# Output of a DFT surrogate for known or invented materials

Q: What does ML-r2SCAN+U give for a neutral O vacancy in SrPbLaFeO6 in P21 (O-rich)?
A: The E_form is 2.36 eV.

Task: estimate the ML-r2SCAN result for Cu3InSi4Sr2 in P-4m2.
Answer: estimated E_gap 0.00 eV